ML-r²SCAN predicts that H12Ir2Sr3 [P-3m1] (remark: without LO-TO splitting) has a maximum zone-center phonon frequency (no LO-TO splitting) of 2205 cm⁻¹. ML-r2SCAN+rVV10 gives N75C16B9 glass (mass density 2.314 g cm⁻³) (remark: a learned potential made the glass) a formation energy per atom (E_form) of -0.07 eV per atom.